The (103) surface plane of tetragonal Sc2OsIr in No. 139 was studied in an ML model of the study of adsorption in HSE06+D4 (starting from r²SCAN's structures), where its ΔE_S* (HSE06+D4) equals -3.5 eV.
Si0.59Al0.25Y0.13Ti0.03O0.982N0.552 glass was studied in ML-r2SCAN (remark: a learned potential made the glass), where its predicted E_g (with band tails) equals 2.8 eV.